Estimates, from a fitted model

Columns: ML-estimated band-gap energy [eV]; ML-estimated coefficient of thermal expansion [ppm/K]; ML-estimated heat of formation [eV/atom]; ML-estimated shear modulus μ [GPa]
KHfAgSe3 is 1.42, 18.3, -1.19, 17.9
Pr0.9Eu0.1VO3 is 1.23, 10.1, -3.26, 81
NaScSe1.99S0.01O6 is 5.48, 21.4, -1.94, 23.8
Rb0.5Cs1.5SnCl6 is 4.56, 39.6, -1.78, 5.3
Ca3Sm2P4S16 is 2.95, 13.2, -1.30, 19.4
Er(GaO2)3 is 4.74, 7.2, -2.69, 75
SiAs0.16P1.84O7 is 7.34, 9.6, -2.57, 62
ZrS1.69Se0.31 is 1.57, 13.0, -1.73, 26.0